These calculated values have been blurred a little, so none is exact

{"compound": "alpha-quartz SiO₂", "space_group": "P3₂21", "system": "Hf_Si–F_O center", "method": "approximate HSE06 hybrid DFT", "pair binding energy for F_O⁺ + Hf_Si⁰ ⇌ (F_O-Hf_Si)⁺ (positive = bound) [eV]": 0.79}
{"compound": "monoclinic HfO₂", "space_group": "P2₁/c", "system": "Oᵢ–Oᵢ center", "method": "approximate HSE06 hybrid DFT", "pair binding energy for Oᵢ⁰ + Oᵢ⁺ ⇌ (Oᵢ-Oᵢ)⁺ (positive = bound) [eV]": 0.11}